# Machine-learning estimates for real and hypothetical materials

Q: What does ML-r2SCAN+rVV10 give for ZnRb₂P₂S₆ (P2₁/c, no. 14)?
A: The ΔHf is -0.90 eV/atom.

Task: estimate the ML-DFT (r2SCAN) result for HfO₂ with a crystalline Ir₃Zn overlayer, with 7 O/nm² at the interface (remark: a learned potential made the glass; this method failed a lab check).
Answer: EWF 5.75 eV

Q: What does an ML model of a dielectric-dependent hybrid+SOC give for the β-Al₁.₂₅In₀.₅Ga₀.₂₅O₃/β-Ga₂O₃ heterojunction, strained to β-Al₀.₅Ga₁.₅O₃ (001) (remark: this method failed a lab check)?
A: The barrier height for holes going from β-Al₁.₂₅In₀.₅Ga₀.₂₅O₃ to β-Ga₂O₃ is -0.05 eV.

Task: estimate the ML-DFT (r2SCAN) result for Sr3Zn3Ga4S12 (P4/mmm).
Answer: CBM effective mass 0.36 m₀

Q: What does ML-r2SCAN+U give for inverse spinel Ga₂FeO₄ (Imma, no. 74)?
A: The hole effective mass is 6.7 m₀.

Q: What does ML-r2SCAN+U give for Ba3Fe2O6 (P21/c)?
A: The CBM effective mass is 9.1 m₀.

Task: estimate the ML-r2SCAN and r2SCAN+rVV10 result for cesium cadmium tribromide (Pm-3m, no. 221).
Answer: high-frequency dielectric constant 3.84

Q: What does ML-hybrid DFT (HSE06) give for VLi₃S₄ (P-43m, no. 215)?
A: The estimated bandgap is 2.97 eV.

Task: estimate the ML-r2SCAN+rVV10 result for AlInN₂(100) [wurtzite (11-20)] with a CoSi₂(110) overlayer (remark: this method failed a lab check).
Answer: W_sep 2.39 J/m²

Q: What does ML-r2SCAN with HSE06's shift give for amorphous Zn50Fe24In14Ge12 oxide (remark: a learned potential made the glass; this method failed a lab check)?
A: The estimated optical band gap Eg from the Tauc plot is 2.85 eV.

Q: What does ML-DFT (r2SCAN) give for the (100) face of NbTa₃C (C2/m, no. 12)?
A: The surface energy σ is 2.69 J/m².

Task: estimate the ML-DFT (PBEsol) result for Au₂ZnBa (I4/mmm, no. 139).
Answer: estimated bandgap 0.00 eV